At the ML-r2SCAN+rVV10 with HSE06 band edges level, a sodium chloride (100)/Ba2ZrO4(001) junction shows a VBO (NaCl − Ba2ZrO4) of -1.46 eV.